Estimates, from a fitted model

For each compound: ML-estimated lattice parameter a [angstroms]; ML-estimated bulk modulus B [GPa]; ML-estimated highest Raman-active frequency [cm-1]; ML-estimated melting point [K]
P-6m2 SSmPb | 4.14 59 231 1566
tetragonal Fe5B2.1P0.9 (I4/mcm) | 5.75 200 659 1704
tetragonal Sr2CuSi2S6O (P-42_1m) | 9.7 57 843 1288
P6/mmm DyV6Bi6 | 7.6 76 252 1413
trigonal LiCr0.01Ga0.99PdF6 (P-31c) | 4.88 68 617 1006
P3221 Si0.92C0.08O2 | 5.59 42.1 1310 1338
cubic intermetallic YbPd2 (Fd-3m) | 7.8 133 206 1671
cubic KSrF3 (potassium strontium fluoride) (Pm-3m) | 4.76 43.6 340 1374
cubic Eu0.84Ba0.16O (europium barium oxide) (Fm-3m) | 5.79 100 283 2199
tetragonal RbBa4Nb3O (rubidium barium niobium oxide) (I4/mcm) | 9.5 19.8 331 999
cubic Co2RuS4 (cobalt ruthenium sulfide) (Fd-3m) | 9.1 118 399 1417
Fm-3m Fe0.43Mn0.57S | 5.95 67 331 1495
Pm-3n Ta3Al | 5.27 205 326 2331
R-3c Rb4ZnBr6 | 12.0 13.0 180 804
tetragonal SrCo1.93Ni0.07As2 (strontium cobalt nickel arsenide) (I4/mmm) | 3.95 65 274 1386
cubic Rh3C7BrTe13 (F-43c) | 11.5 22.4 969 750
cubic Ba2ZnCO6 (Fm-3m) | 7.6 88 1324 1422
rhombohedral Ba4NbSb3O12 (R-3m) | 6.3 82 785 1616
cubic Cr3CeS4 (chromium cerium sulfide) (Pm-3n) | 6.22 85 353 1638
rhombohedral Cs4CdCl6 (cesium cadmium chloride) (R-3c) | 12.6 14.3 222 880
trigonal Si0.8Ge0.2O2 (P3_221) | 5.52 42.7 1166 1389
R-3c TmFe0.7Cu0.3O3 | 6.21 169 672 1761
tetragonal Na4Li2CuGe2O8 (P4_2/mnm) | 7.3 63 880 1227
rhombohedral intermetallic Y3Tl7Ag2 (R-3m) | 6.19 61 158 1016